Surrogate-model predictions

ML-r2SCAN+rVV10 run on InSb(110) on a Rb2Se(110) substrate finished: interface separation energy = 0.46 J/m2
ML-r2SCAN+rVV10 run on SrSi6N8(010) on a ZrS2(0001) substrate finished: interface separation energy = 0.35 J/m2
ML-r2SCAN+rVV10 run on P42/mnm SnO2(100) on P-3m1 ThCu2P2(0001) finished: interface separation energy = 0.69 J/m2
ML-r2SCAN+rVV10 run on Fm-3m Co2MnSi(110) on P4/nmm LaOF(101) (remark: this method failed a lab check: work of separation) finished: interface separation energy = 0.88 J/m2
ML-r2SCAN+rVV10 run on Zr(0001) on a LaRh2(100) substrate finished: interface separation energy = 3.89 J/m2
ML-r2SCAN+rVV10 run on HfB2(10-11) on an YCu5(11-21) substrate finished: interface separation energy = 3.39 J/m2
ML-r2SCAN+rVV10 run on Ti3AlN(100) on a ZrSiS(001) substrate finished: interface separation energy = 2.04 J/m2
ML-r2SCAN+rVV10 run on HfSiS(001) on a La2O2Se(01-11) substrate (remark: this method failed a lab check: work of separation) finished: interface separation energy = 0.45 J/m2